# Estimates from a network trained on simulations (not calculations)

Calculations on NaYMgWO6 in P21 with ML-DFT (r2SCAN) yield a predicted energy band gap of 4.00 eV.
Calculations on La4C3 in I-43d with ML-DFT (r2SCAN) yield a predicted energy band gap of 0.43 eV.
Calculations on Sn4In8Ni3SrP16 in I-4m2 with ML-r²SCAN+rVV10 yield a predicted energy band gap of 0.00 eV.
With ML-DFT (r2SCAN), we obtain for ordered Ta0.5Nb0.5Mo in Fm-3m a predicted energy band gap of 0.00 eV.
Calculations on K2Mn3Ge2As in Cmcm with ML-DFT (r2SCAN) yield a predicted energy band gap of 0.04 eV.
Calculations on CaIr2Al9 in P6/mmm with ML-DFT (r2SCAN) yield a predicted energy band gap of 0.00 eV.
Calculations on Sc5O4N2 in P-3m1 with ML-DFT (r2SCAN) yield a predicted energy band gap of 0.00 eV.
With ML-DFT (r2SCAN), we obtain for SrHf2ZrTi2Nb2 in P4mm a predicted energy band gap of 0.00 eV.
Calculations on CuPd2Ca8 in C2/m with ML-r²SCAN+rVV10 yield a predicted energy band gap of 0.00 eV.
With ML-DFT (r2SCAN), we obtain for ZnAuRuSc in Pmmm a predicted energy band gap of 0.00 eV.
Calculations on GaIn3Zn3As4S3 in R3 with ML-r²SCAN+rVV10 yield a predicted energy band gap of 0.75 eV.
With ML-DFT (r2SCAN), we obtain for Au3Co in P63/mmc a predicted energy band gap of 0.00 eV.